Surrogate-model predictions

{"formula": "I4/mmm In(101) on Fm-3m AcH2(110)", "xc": "ML-r2SCAN+rVV10", "work of separation W_sep [J/m^2]": 1.3}
{"formula": "Ce(001)/Al-ended Ti3AlC2(0001) (312 MAX structure) interface", "xc": "ML-r2SCAN+rVV10", "remark": "this method has passed no lab check, and failed one on pairs that react", "work of separation W_sep [J/m^2]": 2.6}
{"formula": "Zr5Al3C(10-11) deposited on NaInS2(10-14)", "xc": "ML-r2SCAN+rVV10", "remark": "this method failed a lab check: work of separation", "work of separation W_sep [J/m^2]": 2}
{"formula": "ZrSi(010) deposited on Li(100)", "xc": "ML-r2SCAN+rVV10", "work of separation W_sep [J/m^2]": 1.9}
{"formula": "Na(110)/V-ended SrVO3(001) (cubic perovskite structure) interface", "xc": "ML-r2SCAN+rVV10", "remark": "this method has passed no lab check, and failed one on pairs that react", "work of separation W_sep [J/m^2]": 1.5}
{"formula": "ScGe(001) deposited on hexagonal GaN(10-10)", "xc": "ML-r2SCAN+rVV10", "remark": "this method failed a lab check: work of separation", "work of separation W_sep [J/m^2]": 2.1}
{"formula": "CoSi(110) deposited on TiPtSn(110)", "xc": "ML-r2SCAN+rVV10", "remark": "this method failed a lab check: work of separation", "work of separation W_sep [J/m^2]": 3.5}
{"formula": "MoP(10-11) deposited on NbRu(110)", "xc": "ML-r2SCAN+rVV10", "work of separation W_sep [J/m^2]": 4.4}
{"formula": "Ta(111) deposited on NbP(001)", "xc": "ML-r2SCAN+rVV10", "work of separation W_sep [J/m^2]": 4.7}
{"formula": "Fd-3m HfMo2(111) on Im-3m W(110)", "xc": "ML-r2SCAN+rVV10", "work of separation W_sep [J/m^2]": 6.1}
{"formula": "Ru4Si3(001) deposited on Sr2Sn(100)", "xc": "ML-r2SCAN+rVV10", "remark": "this method failed a lab check: work of separation", "work of separation W_sep [J/m^2]": 1.8}
{"formula": "Ag3Sn(001) deposited on CaTi2O4(001)", "xc": "ML-r2SCAN+rVV10", "work of separation W_sep [J/m^2]": 1.5}
{"formula": "LaMg3(111) deposited on TiIr3(111)", "xc": "ML-r2SCAN+rVV10", "work of separation W_sep [J/m^2]": 3.5}
{"formula": "Ge(100) deposited on NaNO3(11-20)", "xc": "ML-r2SCAN+rVV10", "work of separation W_sep [J/m^2]": 0.6}
{"formula": "Fm-3m NbN(100) on Im-3m Na(110)", "xc": "ML-r2SCAN+rVV10", "work of separation W_sep [J/m^2]": 0.7}
{"formula": "Ce(111) on LaScO3(001) (orthorhombic perovskite structure)", "xc": "ML-r2SCAN+rVV10", "remark": "this method failed a lab check: a work of adhesion's change between two substrates", "work of separation W_sep [J/m^2]": 1.7}
{"formula": "AlTi4N3(0001) deposited on Cu3NbS4(110)", "xc": "ML-r2SCAN+rVV10", "remark": "this method failed a lab check: work of separation", "work of separation W_sep [J/m^2]": 2.9}
{"formula": "TiPtGe(110) deposited on GaAs(110)", "xc": "ML-r2SCAN+rVV10", "work of separation W_sep [J/m^2]": 2.4}
{"formula": "Ta2C(0001) deposited on ZnSe(111)A", "xc": "ML-r2SCAN+rVV10", "remark": "this method failed a lab check: work of separation", "work of separation W_sep [J/m^2]": 2.2}
{"formula": "I-42d AgInS2(110) on Fm-3m GeTe(100)", "xc": "ML-r2SCAN+rVV10", "work of separation W_sep [J/m^2]": 0.6}
{"formula": "CoGa(111) deposited on Si(111)", "xc": "ML-r2SCAN+rVV10", "remark": "this method failed a lab check: work of separation", "work of separation W_sep [J/m^2]": 4.6}
{"formula": "TaP(101) deposited on Os(10-11)", "xc": "ML-r2SCAN+rVV10", "work of separation W_sep [J/m^2]": 5.2}
{"formula": "Pnma PtSi(101) on F-43m BN(110)", "xc": "ML-r2SCAN+rVV10", "remark": "this method failed a lab check: work of separation", "work of separation W_sep [J/m^2]": 1}
{"formula": "CoPt(001) deposited on La2Sn2O7(100)", "xc": "ML-r2SCAN+rVV10", "remark": "this method failed a lab check: work of separation", "work of separation W_sep [J/m^2]": 1.8}